C5H7N11O6 (P-1) by ML-r²SCAN+rVV10 -> elastic constant (C13) 15 GPa